Predictions of a model fitted to DFT for known or invented materials (not first-principles results)

Q: What does ML-r2SCAN+rVV10 give for FrCs$_3$Ag$_4$Se$_{12}$ (Cmm2, no. 35)?
A: The vibrational free energy at 200 K is -24.6 meV/atom.

Q: What does ML-r2SCAN give for Li3Mg2TaN4 (Pnnm) (at 300 K)?
A: The percent 4-phonon contribution to τ⁻¹ of heat-carrying phonons is 3.49.

Task: estimate the ML-r2SCAN result for Sr$_5$Ni$_2$In (I4/mcm, no. 140).
Answer: ω$_p$,min 1.66 eV

Q: What does ML-r2SCAN give for Ca$_5$O$_4$ (R$\bar{3}$m, no. 166)?
A: The cohesion energy is 5.24 eV per atom.

Q: What does ML-r2SCAN give for trigonal La3Si2Sm (P-3m1)?
A: The product of resistivity and mean free path is 29.3 ×10⁻¹⁶ Ω m².

Task: estimate the ML-r2SCAN result for Al3ZnGa2SiN7 (C2/c).
Answer: Young's modulus E 295 GPa

Task: estimate the ML-r2SCAN result for Sc4Ge3 (R-3m).
Answer: position of the reflectivity dip 471 nm

Task: estimate the ML-r2SCAN+U shifted to the HSE06 gap result for Sm$_7$Mn$_{14}$P$_4$O$_{40}$ (C2/c, no. 15).
Answer: static refractive index n(0) 2.02